Estimated by a model fitted to DFT

{"compound": "film of D88 Ti5Si3(10-10) on pyrochlore Gd2Ti2O7(110)", "method": "estimated r2SCAN+rVV10", "remark": "this method failed a lab check: work of separation", "W_sep [J m-2]": 2.33}
{"compound": "film of trigonal PtSe2(0001) on orthorhombic ZrGe2(001)", "method": "estimated r2SCAN+rVV10", "W_sep [J m-2]": 0.79}
{"compound": "film of hexagonal Ni3N(0001) on cubic AlAs(110)", "method": "estimated r2SCAN+rVV10", "remark": "this method failed a lab check: work of separation", "W_sep [J m-2]": 2.51}
{"compound": "film of hexagonal NdGa2(0001) on tetragonal Sn(110)", "method": "estimated r2SCAN+rVV10", "W_sep [J m-2]": 2.09}
{"compound": "C2/m HgCdO2(100) on Fm-3m SrTe(100)", "method": "estimated r2SCAN+rVV10", "W_sep [J m-2]": 0.97}
{"compound": "film of hexagonal Re(0001) on orthorhombic Co2Si(100)", "method": "estimated r2SCAN+rVV10", "W_sep [J m-2]": 5.11}
{"compound": "film of cubic C(100) on cubic Cs2PtCl6(100)", "method": "estimated r2SCAN+rVV10", "W_sep [J m-2]": 0.21}
{"compound": "film of tetragonal InGaAs2(100) [zincblende (110)] on monoclinic AlWO4(20-1)", "method": "estimated r2SCAN+rVV10", "W_sep [J m-2]": 0.47}